Ba2N3Nb (C2/c, No. 15) | ML-r²SCAN | average linear thermal expansivity at T = 300 K 10.7 ppm/K
β-(Al0.375Ga0.625)2O3/β-AlGaO3 heterostructure, (−201) orientation, at the in-plane lattice constant of β-In0.5Ga1.5O3 | an ML model of a dielectric-dependent hybrid + SOC (remark: this method failed a lab check) | band offset CBM(second layer) − CBM(first layer) 0.24 eV
As2CuTmZn(01-11) (P3m1, No. 156), from the bulk band edges | ML-HSE06 (remark: 4f levels left out) | valence band maximum below the vacuum level 4.08 eV
film of PdZn on BeTe(110) | ML-r2SCAN with HSE06 band edges (remark: this method failed a lab check) | φBn 1.76 eV
V(110) on B-ended MoB2(0001) (rhombohedral MoB2 structure) | ML-r2SCAN+rVV10 (remark: this method failed a lab check) | work of separation (WoS) 6.01 J m-2
AlMo in contact with amorphous ZrO2, with 2 interfacial O atoms per nm² | ML-r²SCAN (remark: a learned potential made the glass) | unrelaxed W_sep 2.94 J m-2
Ti (P6/mmm), dilute Sb solute | ML-r²SCAN | enthalpy of solution from the pure element -1.33 eV
Ta2C(01−11)/CoAl(110) interface | ML-r2SCAN+rVV10 (remark: this method failed a lab check) | work of separation (WoS) 3.75 J m-2
NdNi2O6Y (P21/m, No. 11) | ML-r²SCAN | bulk modulus B 188 GPa
AsCsOTi (P4/nmm, No. 129) | ML-r2SCAN+rVV10 | bulk modulus B 34.2 GPa
Mg2O4Os(001) (P2/c, No. 13) | ML-r²SCAN | surface energy per unit area 1.21 J m-2
GaAsSb (12.5% Sb)/In0.625Ga0.375As0.8125P0.1875 heterostructure, (001) orientation, at the in-plane lattice constant of GaP | ML-HSE06 + SOC (remark: this method failed a lab check) | band offset VBM(first layer) − VBM(second layer) 0.11 eV